Surrogate-model predictions

We ran surrogate r2SCAN+rVV10 on I4/mmm TiAl3(001) on P-62m TaN(10-11) and found that its work of separation W_sep is 3.6 J/m^2. When an Al(111)/MgWO4(010) stack is calculated with surrogate r2SCAN+rVV10 (remark: this method failed a lab check: a work of adhesion's change between two substrates), the work of separation W_sep is 0.64 J/m^2. When the hexagonal Nb2GaC(0001)/cubic Sc3InN(100) interface is calculated with surrogate r2SCAN+rVV10, the work of separation W_sep is 3.16 J/m^2. We ran surrogate r2SCAN+rVV10 on P6222 TaGe2(10-10) on Pm-3m CuAu3(100) and found that its work of separation W_sep is 2.7 J/m^2. When the orthorhombic IrGe(001)/tetragonal Nb5Se4(110) interface is calculated with surrogate r2SCAN+rVV10, the work of separation W_sep is 1.55 J/m^2. When the hexagonal Ti2AlC(0001)/tetragonal AlInAs2(100) [zincblende (110)] interface is calculated with surrogate r2SCAN+rVV10 (remark: this method failed a lab check: work of separation), the work of separation W_sep is 2.81 J/m^2. We ran surrogate r2SCAN+rVV10 on the hexagonal MoP(10-10)/cubic ScAl3(110) interface and found that its work of separation W_sep is 2.76 J/m^2. We ran surrogate r2SCAN+rVV10 on the cubic TaN(100)/orthorhombic Cu2SnTe3(010) interface and found that its work of separation W_sep is 0.99 J/m^2. When the cubic SrPd2(100)/cubic KMgF3(100) interface is calculated with surrogate r2SCAN+rVV10 (remark: this method failed a lab check: work of separation), the work of separation W_sep is 0.89 J/m^2. We ran surrogate r2SCAN+rVV10 on the orthorhombic Ba2ZnSb2(110)/rhombohedral NaYS2(0001) interface and found that its work of separation W_sep is 0.74 J/m^2. We ran surrogate r2SCAN+rVV10 on the tetragonal TaMoN(001)/trigonal CaO2H2(0001) interface (remark: this method failed a lab check: work of separation) and found that its work of separation W_sep is 0.57 J/m^2. We ran surrogate r2SCAN+rVV10 on the tetragonal TiSb2(110)/tetragonal HfSiO4(110) interface (remark: this method failed a lab check: work of separation) and found that its work of separation W_sep is 1.44 J/m^2. We ran surrogate r2SCAN+rVV10 on Fm-3m TiN(100) on R-3m KBiS2(10-14) (remark: this method failed a lab check: work of separation) and found that its work of separation W_sep is 0.94 J/m^2. When the tetragonal Zr5Te4(110)/cubic PtSn2(110) interface is calculated with surrogate r2SCAN+rVV10, the work of separation W_sep is 1.1 J/m^2. We ran surrogate r2SCAN+rVV10 on the cubic ZnTe(100)/tetragonal Ba3TiS5(001) interface and found that its work of separation W_sep is 1.11 J/m^2. We ran surrogate r2SCAN+rVV10 on I-42m Zr3GeO8(001) on Pnma Ca2Sn(100) and found that its work of separation W_sep is 1.16 J/m^2. When the hexagonal YSi2(10-11)/hexagonal AlN(11-20) interface is calculated with surrogate r2SCAN+rVV10 (remark: this method failed a lab check: work of separation), the work of separation W_sep is 1.47 J/m^2. When a Ta(110)/YB6(111) stack is calculated with surrogate r2SCAN+rVV10 (remark: this method has passed no lab check, and failed one on pairs that react), the work of separation W_sep is 4.38 J/m^2. We ran surrogate r2SCAN+rVV10 on the cubic PaIr3(110)/TaN(11-20) [P-6m2] interface and found that its work of separation W_sep is 4.55 J/m^2. When the TiSi2(010) [Cmcm]/orthorhombic Ag2O3(010) interface is calculated with surrogate r2SCAN+rVV10 (remark: this method failed a lab check: work of separation), the work of separation W_sep is 9.35 J/m^2. When the tetragonal Zr5Te4(100)/TiSi2(010) [Cmcm] interface is calculated with surrogate r2SCAN+rVV10, the work of separation W_sep is 1.12 J/m^2. We ran surrogate r2SCAN+rVV10 on the trigonal SrZn2P2(10-11)/orthorhombic BaTiO3(100) interface and found that its work of separation W_sep is 1.23 J/m^2. When the cubic ScAl3(110)/tetragonal V3B2(201) interface is calculated with surrogate r2SCAN+rVV10, the work of separation W_sep is 3.6 J/m^2. We ran surrogate r2SCAN+rVV10 on the cubic GeTe(110)/cubic BaSnO3(110) interface and found that its work of separation W_sep is 1.32 J/m^2. When Fm-3m Ir(111) on P63/mmc ScTe(10-10) is calculated with surrogate r2SCAN+rVV10, the work of separation W_sep is 2.07 J/m^2. When the cubic PrMg2(110)/cubic Pd13Te3(100) interface is calculated with surrogate r2SCAN+rVV10, the work of separation W_sep is 3.47 J/m^2. When the tetragonal TaRu(101)/tetragonal NbRu(110) interface is calculated with surrogate r2SCAN+rVV10, the work of separation W_sep is 4.9 J/m^2. We ran surrogate r2SCAN+rVV10 on the cubic SmRh(111)/cubic TiRu(110) interface and found that its work of separation W_sep is 3.65 J/m^2. We ran surrogate r2SCAN+rVV10 on the orthorhombic TcP3(100)/tetragonal CaWO4(001) interface and found that its work of separation W_sep is 0.36 J/m^2. When Ibam Ti6Ge5(010) on F-43m AlSb(110) is calculated with surrogate r2SCAN+rVV10 (remark: this method failed a lab check: work of separation), the work of separation W_sep is 1.46 J/m^2. When the cubic RuSe2(100)/cubic PtAs2(100) interface is calculated with surrogate r2SCAN+rVV10, the work of separation W_sep is 2 J/m^2. When the tetragonal NiF2(100)/cubic RuSi(100) interface is calculated with surrogate r2SCAN+rVV10, the work of separation W_sep is 1.04 J/m^2.